Estimates for ideal, clean interfaces

surrogate r2SCAN+rVV10 predicts that a film of CoPt(100) (P4/mmm) on Ti2O(01-11) (P-3m1) has a work of separation of 4.33 J/m².
surrogate r2SCAN+rVV10 gives a film of RbTbS2(10-14) (R-3m) on SnO2(100) (P42/mnm) a work of separation of 0.61 J/m².